lead iodate in P1 was studied in ML-r²SCAN+rVV10, where its estimated change in the smallest direct energy gap per unit volumetric strain equals 1.76 eV.